At the ML-r2SCAN level, Ba4YCo3O12 (#12) shows a cohesive energy of 5.32 eV per atom. According to ML-r2SCAN, NbMo2Si6 (#139) has a cohesive energy of 5.53 eV per atom. At the ML-r2SCAN+rVV10 level, Hg3HfTe2Cl6 (#14) shows a cohesive energy of 3.04 eV per atom. At the ML-r2SCAN+rVV10 level, Sr4PdH3S3 (#107) shows a cohesive energy of 4.03 eV per atom. At the ML-r2SCAN+rVV10 level, UAuF (#166) shows a cohesive energy of 5.54 eV per atom. According to ML-r2SCAN+rVV10, BaGaGeH (#156) has a cohesive energy of 3.55 eV per atom. At the ML-r2SCAN level, Fr3AgMo2O8 (#164) shows a cohesive energy of 4.89 eV per atom. At the ML-r2SCAN level, Sr2AmSbO6 (P21/c) shows a cohesive energy of 5.29 eV per atom. According to ML-r2SCAN, ScCuSn (#38) has a cohesive energy of 4.19 eV per atom. According to ML-r2SCAN, HfIrZn (#62) has a cohesive energy of 5.71 eV per atom. According to ML-r2SCAN, ErMo5Si4 (#83) has a cohesive energy of 5.59 eV per atom. According to ML-r2SCAN, Bi2As (Cmce) has a cohesive energy of 2.40 eV per atom. According to ML-r2SCAN+rVV10, BaAgN (P42/nbc) has a cohesive energy of 3.73 eV per atom. At the ML-r2SCAN level, YSe (#225) shows a cohesive energy of 5.31 eV per atom. At the ML-r2SCAN+rVV10 level, Zr3RhTe (#63) shows a cohesive energy of 6.02 eV per atom. At the ML-r2SCAN level, PdGa2VN4 (#17) shows a cohesive energy of 4.68 eV per atom.